Machine-learning estimates, not calculations

[ML-predicted r2SCAN+rVV10] film of CrO₂(100) on TaN(112̄0) (P6̄2m): work of separation W_sep = 2.33 J/m²
[ML-predicted r2SCAN+rVV10] film of NdTe(100) on BaSnO₃(100) (remark: this method failed a lab check: work of separation): work of separation W_sep = 1.98 J/m²